Compound	Theory	Interface energy per unit area [J/m2]
Ni2Ga3 on AlGaAs2(110)	ML-DFT-r2SCAN	1.16
Ru2Si on GaN(10-10)	ML-DFT-r2SCAN	1.88
HfNi2Si2/InAs(110) interface	ML-DFT-r2SCAN	1.12
Ba on GaAs(001)	ML-DFT-r2SCAN	-2.39